# Approximate values from a learned model for possibly hypothetical materials

a Ti3Y gate on a-Al2O3, interfacial oxygen 4.5 nm⁻² was studied in ML-r2SCAN meta-GGA (remark: a learned potential made the glass; this method failed a lab check), where its eWF equals 3.35 eV.

Within ML-r2SCAN meta-GGA, Cr3Sn on amorphous ZrO2 (remark: a learned potential made the glass; this method failed a lab check) is found to have an eWF of 4.20 eV.

an AuTc gate on a-SiO2 was studied in ML-r2SCAN meta-GGA (remark: a learned potential made the glass; this method failed a lab check), where its eWF equals 4.54 eV.

GaPt on amorphous HfO2 was studied in ML-r2SCAN meta-GGA (remark: a learned potential made the glass; this method failed a lab check), where its eWF equals 4.17 eV.

a crystalline NbRu gate on a-HfSiO4 was studied in ML-r2SCAN meta-GGA (remark: a learned potential made the glass; this method failed a lab check), where its eWF equals 4.36 eV.

Within ML-r2SCAN meta-GGA, Sc3Nb on amorphous ZrO2 (remark: a learned potential made the glass; this method failed a lab check) is found to have an eWF of 3.59 eV.

a crystalline Ta3W gate on a-HfSiO4, interfacial oxygen 7 nm⁻² was studied in ML-r2SCAN meta-GGA (remark: a learned potential made the glass; this method failed a lab check), where its eWF equals 4.37 eV.

Within ML-r2SCAN meta-GGA, a GaMg gate on a-ZrO2 (remark: a learned potential made the glass; this method failed a lab check) is found to have an eWF of 3.56 eV.